Learned estimates of DFT results for possibly hypothetical materials

## Zr2Si(101) [I4/mcm] on Pm(0001) [P63/mmc]
ML-r2SCAN+rVV10 results
contact potential difference (CPD): 0.0 eV